Approximate values from a learned model for materials that may not exist (not first-principles results).

Q: What does ML-r²SCAN+rVV10 give for amorphous Al70Ir30 oxynitride with 6% N (remark: a learned potential made the glass)?
A: The Young's modulus is 142 GPa.

Q: What does ML-DFT (r2SCAN) give for Co₀.₃₈Cu₀.₃₇Si₀.₂₅ metallic glass (remark: a learned potential made the glass; the modulus is about 15% above a fully relaxed glass's)?
A: The Young's modulus is 138 GPa.

Task: estimate the ML-r²SCAN+rVV10 result for a-Al₀.₆₇La₀.₁₉Si₀.₁₄Ox (remark: a learned potential made the glass).
Answer: Young's modulus 111 GPa

Q: What does ML-r²SCAN+rVV10 give for amorphous gallium-nitrogen (75 at.% Ga and 25 at.% N, 2.563 g/cm3) (remark: a learned potential made the glass)?
A: The Young's modulus is 132 GPa.